Q: What does ML-r2SCAN+rVV10 with HSE06 band edges give for the rhombohedral LaAlO3 (11-20)/chalcopyrite AgAlTe2 (110) heterojunction, coincidence cell 2?
A: The valence offset (film less substrate) is -3.07 eV.

Task: estimate the ML-r2SCAN+rVV10 with HSE06 band edges result for the rhombohedral RbErS2 (0001)/cubic BaSnO3 (110) heterojunction (remark: 4f levels left out).
Answer: valence offset (film less substrate) 2.74 eV

Q: What does ML-r2SCAN+rVV10 with HSE06 band edges give for Fm-3m NaCl(100) on P4/nmm LaCuOS(102), fit 2?
A: The valence offset (film less substrate) is -3.46 eV.

Q: What does ML-r2SCAN+rVV10 with HSE06 band edges give for the tetragonal HgCdTe2 (100) [zincblende (110)]/cubic BaSnO3 (110) heterojunction, coincidence cell 2?
A: The valence offset (film less substrate) is 2.50 eV.

Task: estimate the ML-r2SCAN+rVV10 with HSE06 band edges result for R-3c InF3(01-12) on F-43m HfPdSn(110).
Answer: valence offset (film less substrate) -5.78 eV

Task: estimate the ML-r2SCAN+rVV10 with HSE06 band edges result for the tetragonal BaS3 (001)/antifluorite Na2Te (110) heterojunction.
Answer: valence offset (film less substrate) -0.67 eV

Q: What does ML-r2SCAN+rVV10 with HSE06 band edges give for the cubic Bi2Sn2O7 (110)/cubic InSb (110) heterojunction, coincidence cell 2?
A: The valence offset (film less substrate) is -2.51 eV.

Task: estimate the ML-r2SCAN+rVV10 with HSE06 band edges result for the rhombohedral KDyS2 (10-14)/tetragonal ZnSnP2 (100) heterojunction (remark: 4f levels left out).
Answer: valence offset (film less substrate) -0.98 eV

Q: What does ML-r2SCAN+rVV10 with HSE06 band edges give for P-4m2 HgCdTe2(100) [zincblende (110)] on Pbam PbZrO3(001)?
A: The valence offset (film less substrate) is 1.69 eV.

Q: What does ML-r2SCAN+rVV10 with HSE06 band edges give for the tetragonal LiOH (001)/tetragonal Ag2BaGeS4 (100) heterojunction?
A: The valence offset (film less substrate) is -1.04 eV.

Task: estimate the ML-r2SCAN+rVV10 with HSE06 band edges result for the tetragonal ZnF2 (100)/half-Heusler YPtSb (100) heterojunction.
Answer: valence offset (film less substrate) -5.31 eV

Task: estimate the ML-r2SCAN+rVV10 with HSE06 band edges result for the orthorhombic SnS (100)/orthorhombic Si2N2O (110) heterojunction.
Answer: valence offset (film less substrate) 1.97 eV

Task: estimate the ML-r2SCAN+rVV10 with HSE06 band edges result for the rhombohedral Bi2Se3 (0001)/tetragonal AlInP2 (112) [zincblende (110)] heterojunction.
Answer: valence offset (film less substrate) -0.20 eV

Task: estimate the ML-r2SCAN+rVV10 with HSE06 band edges result for the cubic ZrO2 (110)/triclinic Ca2V2O7 (101) heterojunction.
Answer: valence offset (film less substrate) 0.72 eV

Q: What does ML-r2SCAN+rVV10 with HSE06 band edges give for the monoclinic SrBi2O4 (100)/zircon-type HfSiO4 (101) heterojunction?
A: The valence offset (film less substrate) is 0.59 eV.

Task: estimate the ML-r2SCAN+rVV10 with HSE06 band edges result for the tetragonal HgCdTe2 (001) [zincblende (100)]/L-Mg2NF (001) heterojunction.
Answer: valence offset (film less substrate) 0.67 eV

Q: What does ML-r2SCAN+rVV10 with HSE06 band edges give for Fm-3m CsF(110) on I4/mcm BaTe2(112)?
A: The valence offset (film less substrate) is -4.80 eV.

Task: estimate the ML-r2SCAN+rVV10 with HSE06 band edges result for the rock-salt LiF (100)/orthorhombic Te2SO7 (010) heterojunction.
Answer: valence offset (film less substrate) 0.45 eV

Task: estimate the ML-r2SCAN+rVV10 with HSE06 band edges result for the monoclinic InTaO4 (110)/cubic AlAs (100) heterojunction.
Answer: valence offset (film less substrate) -3.33 eV

Q: What does ML-r2SCAN+rVV10 with HSE06 band edges give for the cubic BeSe (110)/trigonal B2O3 (01-11) heterojunction?
A: The valence offset (film less substrate) is 3.56 eV.

Q: What does ML-r2SCAN+rVV10 with HSE06 band edges give for I-42d ZnSnAs2(110) on I4/mmm Ca2ZrO4(001)?
A: The valence offset (film less substrate) is 2.48 eV.

Task: estimate the ML-r2SCAN+rVV10 with HSE06 band edges result for the trigonal CaZn2As2 (0001)/zircon-type ZrSiO4 (100) heterojunction.
Answer: valence offset (film less substrate) 4.73 eV

Q: What does ML-r2SCAN+rVV10 with HSE06 band edges give for the cubic GaP (110)/rhombohedral Al2O3 (01-12) heterojunction?
A: The valence offset (film less substrate) is 3.52 eV.

Task: estimate the ML-r2SCAN+rVV10 with HSE06 band edges result for the β-PbF2 (111)/rhombohedral RbLaO2 (0001) heterojunction.
Answer: valence offset (film less substrate) -4.38 eV